# A fitted model's guesses for known or invented materials

compound; space group; method; effective mass of holes [m_e]
Mg2Ga2PN5; Cmc21; ML-DFT-r2SCAN; 1.6
Mg3GaAs3; Cmce; ML-r2SCAN+rVV10; 0.6